All results below come from a machine-learned surrogate that estimates what the named method would give; none is a calculation or measurement. Some random noise has been added.

The value we adopt for the surrogate r2SCAN interfacial segregation energy (energy at the preferred interface site, taking the semiconductor interior as zero) of the Pt2Ge/Si(111) interface with In on a host lattice site (remark: an idealized interface) is -1.2 eV.
For an extra Ru atom between lattice sites at the interface that SiGe(001) forms with C49-TiSi2 (remark: an idealized interface), surrogate r2SCAN gives the interface segregation energy (referenced to the dopant inside the semiconductor, negative if the best interface site attracts it) as -2.4 eV.
Note on the Pt(111)/monoclinic tungsten trioxide-type WO3(001) junction incorporating a sheet density of 1.2e15 S atoms per cm² (remark: this method failed a lab check: a work of adhesion's change between two substrates): relaxed film-substrate work of separation with surrogate r2SCAN+rVV10 is 0.6 J/m2.
Using surrogate HSE06, we find that the neutral-pair binding energy for S at a site normally held by Sb in the first coordination shell of Mn substituting for Ga in GaSb (F-43m) is 1.0 eV.
Entry for La substituting for Zn next to O at an interstitial site in ZnSe (F-43m): surrogate HSE06 neutral-pair binding energy = 2.8 eV.
The short answer is that the surrogate HSE06 binding energy for Zr at an interstitial site next to Sr occupying one Si site in SiGe, ordered as zinc blende (the real alloy is random) (remark: all defects neutral) is about 2.9 eV.
The surrogate HSE06 value of the defect-defect binding energy for Sb substituting for Ga adjacent to interstitial Zn in GaN (remark: all defects neutral) is -0.39 eV.
With the surrogate HSE06 functional, the vacancy-dopant cluster binding energy (amount by which the neutral cluster lies below all its isolated neutral parts) for the vacancy-dopant cluster N3SeV in silicon works out to 10.5 eV.
System: germanium with Na on a host lattice site sitting right next to Na at a site normally held by Ge; functional: surrogate HSE06; binding energy (drop in energy from two distant neutral defects to one neutral pair): 2.54 eV.
As for an interstitial Ta atom located at the Ge(111)/YC2 (relaxed from COD 1532420) boundary (remark: an idealized interface), the interfacial dopant segregation energy with surrogate r2SCAN comes out at about -2.6 eV.
Question: For interstitial Sc held at a complex of one vacancy and three N on adjoining lattice sites in Si (Fd-3m), what is the incremental binding energy (separate cluster and interstitial minus the combined complex, all neutral) in surrogate HSE06? Answer: about 3.17 eV.
This section concerns a pair of adjacent defects in zinc-blende GaP comprising an interstitial Au atom and interstitial Ta, whose binding energy (drop in energy from two distant neutral defects to one neutral pair) in surrogate HSE06 is 1.0 eV.
For the interfacial work of separation (both surfaces relaxed, impurity retained by the one that binds it more strongly) for the Ag(111)/SiO2(001) (α-cristobalite structure) interface with a sheet density of 1.0e15 Si atoms per cm² (remark: not checked against measurements), the surrogate r2SCAN value is 1.43 J/m2.
